Surrogate-model predictions

At the ML-estimated HSE06 level, a single Cr interstitial and the Be_i defect side by side in HfO2 [Pca21] shows a binding energy of the -4 complex of 0.29 eV.